Compound & Functional & Remark & Work of separation [J m-2] \\
\hline
Hf$_{5}$Si$_{3}$(10-10) on top of SrMnO$_{3}$(100) & ML-r2SCAN+rVV10 & this method failed a lab check & 5.69 \\
TiSe$_{2}$(0001) on top of Ru(0001), fit 3 & ML-r2SCAN+rVV10 & this method failed a lab check & 1.76 \\
Ti$_{6}$O(0001) on top of AgInSe$_{2}$(101) & ML-r2SCAN+rVV10 & this method failed a lab check & 2.85 \\
NbAs(101) on top of SiC$_{2}$N$_{4}$(100) & ML-r2SCAN+rVV10 & this method failed a lab check & 1.41 \\
P4/ncc Sr3SiO5(110) on P-3m1 Mg3Sb2(10-11) & ML-r2SCAN+rVV10 & this method failed a lab check & 1.20 \\
SmSF(001) on top of PrN(100) & ML-r2SCAN+rVV10 & this method failed a lab check & 0.64 \\
Hf$_{3}$Si$_{2}$(110) on top of Cu$_{2}$CdSiTe$_{4}$(001) & ML-r2SCAN+rVV10 & this method failed a lab check & 2.55 \\
Co$_{2}$FeAl(111) on top of Cu$_{3}$TaSe$_{4}$(100) & ML-r2SCAN+rVV10 & this method failed a lab check & 1.69 \\
Cu(100) on top of CaF$_{2}$(110) & ML-r2SCAN+rVV10 & this method failed a lab check & 0.55 \\
Lu(0001) on top of HfTe$_{3}$(101), fit 3 & ML-r2SCAN+rVV10 & this method failed a lab check & 2.52 \\
CoPt(101) on top of Pt(100) & ML-r2SCAN+rVV10 & this method failed a lab check & 4.71 \\
CaCrO$_{4}$(101) on top of AlWO$_{4}$(20-1) & ML-r2SCAN+rVV10 & this method failed a lab check & 0.62 \\
Zr(10-10) on top of WS$_{2}$(0001) & ML-r2SCAN+rVV10 & this method failed a lab check & 1.69 \\
Pmc21 AlGaN2(100) [wurtzite (11-20)] on P21/m V2O5(001) & ML-r2SCAN+rVV10 & this method failed a lab check & 0.81 \\
NbSe$_{2}$(0001) on top of bcc W(100) & ML-r2SCAN+rVV10 & this method failed a lab check & 2.63 \\
Gd$_{3}$NbO$_{7}$(010) on top of BeTe(110) & ML-r2SCAN+rVV10 & this method failed a lab check & 1.14 \\
KZnF$_{3}$(100) on top of ZnO(10-10) & ML-r2SCAN+rVV10 & this method failed a lab check & 1.41 \\
CuAl(10-1) on top of BaPd(010) & ML-r2SCAN+rVV10 & this method failed a lab check & 1.61 \\
ScN(100) on top of Sr$_{3}$V$_{2}$O$_{8}$(0001) & ML-r2SCAN+rVV10 & this method failed a lab check & 0.68 \\
P4/nmm BiOBr(001) on I-42d CuGaSe2(101) & ML-r2SCAN+rVV10 & this method failed a lab check & 0.18 \\
BaS(100) on top of RuAl(110) & ML-r2SCAN+rVV10 & this method failed a lab check & 1.27 \\
BaNbO$_{3}$(110) on top of Na$_{2}$Te(110) & ML-r2SCAN+rVV10 & this method failed a lab check & 0.78 \\
La$_{2}$BiO$_{2}$(101) on top of hexagonal CdSe(11-20) & ML-r2SCAN+rVV10 & this method failed a lab check & 0.82 \\
Pca21 ZrO2(100) on Pm-3m RbCaF3(110) & ML-r2SCAN+rVV10 & this method failed a lab check & 1.53 \\